Surrogate-model predictions

| Crystal | Theory | Remark | Work of separation [J/m²] |
|---|---|---|---|
| GeO2(10-10) [P3_121]/ScAl3N4(010) [Cm] [wurtzite (11-20)] | ML-estimated r2SCAN+rVV10 | - | 3.26 |
| TbHg(100) [Pm-3m]/Hf5Te4(100) [I4/m] | ML-estimated r2SCAN+rVV10 | - | 1.7 |
| Mg2Si(111) [Fm-3m]/ScN(100) [Fm-3m] | ML-estimated r2SCAN+rVV10 | - | 0.84 |
| SrZn2As2(0001) [P-3m1]/LaSeF(0001) [P6_3/mmc] | ML-estimated r2SCAN+rVV10 | - | 0.79 |
| MgB2(10-11) [P6/mmm]/SnS2(0001) [P-3m1] | ML-estimated r2SCAN+rVV10 | this method failed a lab check: work of separation | 1.44 |
| P-3m1 La2O2Se(01-11) on Pbca ZnSb(001) | ML-estimated r2SCAN+rVV10 | - | 0.46 |
| P4mm PbTiO3(100) on P3121 Se(10-10) | ML-estimated r2SCAN+rVV10 | - | 0.41 |
| Rb2O(111) [Fm-3m]/Cs2Se3(110) [Cmc2_1] | ML-estimated r2SCAN+rVV10 | - | 0.28 |
| I4/mmm Pt2Si(100) on Fd-3m YRh2(100) | ML-estimated r2SCAN+rVV10 | - | 3.37 |
| Fm-3m LaMg3(100) on Fm-3m Pd(110) | ML-estimated r2SCAN+rVV10 | - | 4.38 |
| SmRh(100) [Pm-3m]/YB6(110) [Pm-3m] | ML-estimated r2SCAN+rVV10 | - | 4.06 |
| Pt(110) [Fm-3m]/ScPt(110) [Pm-3m] | ML-estimated r2SCAN+rVV10 | - | 4.28 |
| Fm-3m Cu(110) on P-3m1 La2O2Se(0001) | ML-estimated r2SCAN+rVV10 | this method failed a lab check: work of separation | 1.34 |
| TiIr3(110) [Pm-3m]/PbTi3O7(100) [P2_1/m] | ML-estimated r2SCAN+rVV10 | this method failed a lab check: work of separation | 1.95 |
| NbIr(110) [P4/mmm]/CuS(0001) [P6_3/mmc] | ML-estimated r2SCAN+rVV10 | - | 2.85 |
| LaZn5(10-10) [P6/mmm]/Zr3O(10-11) [R-3c] | ML-estimated r2SCAN+rVV10 | - | 2.82 |
| Ba2CaWO6(001) [I4/m]/LaYO3(100) [Pnma] | ML-estimated r2SCAN+rVV10 | - | 1.28 |
| Fm-3m NaCl(110) on P21/m Bi2In4S9(001) | ML-estimated r2SCAN+rVV10 | - | 0.6 |
| Fe3Si(110) [Fm-3m]/YPd3(111) [Pm-3m] | ML-estimated r2SCAN+rVV10 | - | 3.12 |
| Pnma SrNbO3(100) on I4/mcm CuAl2(101) | ML-estimated r2SCAN+rVV10 | - | 1.85 |
| Sr3Ti2O7(001) [I4/mmm]/AgBr(100) [Fm-3m] | ML-estimated r2SCAN+rVV10 | - | 0.96 |
| P42/mnm RuO2(100) on Im-3m V(110) | ML-estimated r2SCAN+rVV10 | - | 6.3 |
| Ti5Al2C3(0001) [R-3m]/HfMo2(111) [Fd-3m] | ML-estimated r2SCAN+rVV10 | - | 5.31 |
| ZrSiS(001) [P4/nmm]/TiN(100) [Fm-3m] | ML-estimated r2SCAN+rVV10 | - | 0.91 |
| YZn(110) [Pm-3m]/AcH2(111) [Fm-3m] | ML-estimated r2SCAN+rVV10 | - | 1.52 |
| PdCu3(111) [Pm-3m]/PtIn2(111) [Fm-3m] | ML-estimated r2SCAN+rVV10 | - | 2.27 |
| P-3m1 Ta2C(01-11) on Fd-3m Si(100) | ML-estimated r2SCAN+rVV10 | this method failed a lab check: work of separation | 2.93 |
| Ge2Sb2Te5(0001) [P-3m1]/MgO2H2(0001) [P-3m1] | ML-estimated r2SCAN+rVV10 | - | 0.22 |
| W(110) [Im-3m]/CaP(10-10) [P-62m] | ML-estimated r2SCAN+rVV10 | this method failed a lab check: work of separation | 2.85 |
| CdTe(100) [F-43m]/Na4OI2(001) [I4/mmm] | ML-estimated r2SCAN+rVV10 | - | 0.35 |
| P63/mcm Zr5Al3C(10-11) on I41/amd Mo2N(101) | ML-estimated r2SCAN+rVV10 | - | 4.53 |
| Ag3AsS4(010) [Pmn2_1]/CeO2(111) [Fm-3m] | ML-estimated r2SCAN+rVV10 | - | 0.57 |